Machine-learning estimates, not calculations

ML-r2SCAN+rVV10 predicts that Nb2B3(010) on top of Sc2C(01-11) has an ideal work of separation (W_sep) of 4.1 J m-2.
ML-r2SCAN+rVV10 predicts that P4/nmm ZrSiS(001) on C2/c BiVO4(010) (remark: this method failed a lab check: work of separation) has an ideal work of separation (W_sep) of 1.1 J m-2.
ML-r2SCAN+rVV10 gives P21/c MoO2(100) on Pbcm TlF(100) (remark: this method failed a lab check: work of separation) an ideal work of separation (W_sep) of 0.5 J m-2.
ML-r2SCAN+rVV10 gives Nb3Si2(110) on top of YGe(111) an ideal work of separation (W_sep) of 3 J m-2.
ML-r2SCAN+rVV10 predicts that Fm-3m LaN(100) on P63/mmc WS2(0001) has an ideal work of separation (W_sep) of 0.7 J m-2.
ML-r2SCAN+rVV10 gives HfGe2(001) on top of AuSn(0001) an ideal work of separation (W_sep) of 2 J m-2.
ML-r2SCAN+rVV10 gives CuAlSe2(101) on top of SrBi2O4(100) an ideal work of separation (W_sep) of 0.5 J m-2.
ML-r2SCAN+rVV10 gives ErSb(100) on top of Ti3AlC(100) an ideal work of separation (W_sep) of 3 J m-2.
ML-r2SCAN+rVV10 predicts that HfMo2(100) on top of CaCN2(01-12) (remark: this method failed a lab check: work of separation) has an ideal work of separation (W_sep) of 1.5 J m-2.
ML-r2SCAN+rVV10 gives ZrH2(112) on top of CsICl2(11-20) (remark: this method failed a lab check: work of separation) an ideal work of separation (W_sep) of 1.8 J m-2.
ML-r2SCAN+rVV10 predicts that AlN(10−10) with an Al(001) overlayer (remark: this method failed its lab check) has a separation work of 2.1 J m-2.
ML-r2SCAN+rVV10 predicts that P63/mmc Re(0001) on R3m InSe(0001) (remark: this method failed a lab check: work of separation) has an ideal work of separation (W_sep) of 1 J m-2.
ML-r2SCAN+rVV10 gives Au(111) on top of BaMg2Sb2(0001) (remark: this method failed a lab check: work of separation) an ideal work of separation (W_sep) of 1.4 J m-2.
ML-r2SCAN+rVV10 gives Mo2N(101) on top of Mg(10-10) an ideal work of separation (W_sep) of 3 J m-2.
ML-r2SCAN+rVV10 gives HfC(100) on top of Th3N4(0001) (remark: this method failed a lab check: work of separation) an ideal work of separation (W_sep) of 1.7 J m-2.
ML-r2SCAN+rVV10 predicts that Ru(10-11) on top of ThNiSn(110) (remark: this method failed a lab check: work of separation) has an ideal work of separation (W_sep) of 3.6 J m-2.
ML-r2SCAN+rVV10 gives Ir(100) on top of LaNi2(100) an ideal work of separation (W_sep) of 4.5 J m-2.
ML-r2SCAN+rVV10 predicts that CoSi2(110) on top of CoSn2(101) has an ideal work of separation (W_sep) of 2.2 J m-2.
ML-r2SCAN+rVV10 predicts that P4/mbm Ta3B2(100) on P-6m2 MoP(10-10) has an ideal work of separation (W_sep) of 4.3 J m-2.
ML-r2SCAN+rVV10 gives Cr2AlC(10-10) on top of Cu3Sn(001) an ideal work of separation (W_sep) of 1.8 J m-2.
ML-r2SCAN+rVV10 predicts that YCu5(0001) on top of Nb3B2(110) has an ideal work of separation (W_sep) of 3.9 J m-2.
ML-r2SCAN+rVV10 gives Pm-3m LaPb3(111) on P4/mmm FePt(101) an ideal work of separation (W_sep) of 2.4 J m-2.
ML-r2SCAN+rVV10 predicts that Fm-3m Pt(111) on P-4m2 HgCdTe2(001) [zincblende (100)] (remark: this method failed a lab check: work of separation) has an ideal work of separation (W_sep) of 1.2 J m-2.
ML-r2SCAN+rVV10 gives AlB2-type YSi2(11-20) on top of Sn(110) an ideal work of separation (W_sep) of 1.2 J m-2.
ML-r2SCAN+rVV10 predicts that Rh(111) on TiB(101) (FeB structure) (remark: this method has passed no lab check, and failed one on pairs that react) has a separation work of 4.8 J m-2.
ML-r2SCAN+rVV10 gives W5Si3(101) on top of Mo2GaC(0001) an ideal work of separation (W_sep) of 5.1 J m-2.
ML-r2SCAN+rVV10 gives MgAg(100) on top of SiC(110) (F-43m) (remark: this method failed a lab check: work of separation) an ideal work of separation (W_sep) of 2.1 J m-2.
ML-r2SCAN+rVV10 gives MgPd(111) on top of MoB(001) an ideal work of separation (W_sep) of 3.1 J m-2.
ML-r2SCAN+rVV10 gives Mg(10-10) on top of Sr2Si(001) (remark: this method failed a lab check: work of separation) an ideal work of separation (W_sep) of 1 J m-2.
ML-r2SCAN+rVV10 predicts that PrOCl(001) on top of PdS2(001) has an ideal work of separation (W_sep) of 0.4 J m-2.
ML-r2SCAN+rVV10 predicts that NaTaO3(120) with a TiN(001) overlayer (remark: this method failed a lab check: a work of adhesion's change between two substrates) has a separation work of 0.9 J m-2.
ML-r2SCAN+rVV10 gives ZrN(110) with a Pt(001) overlayer (remark: this method has passed no lab check, and failed one on pairs that react) a separation work of 4.7 J m-2.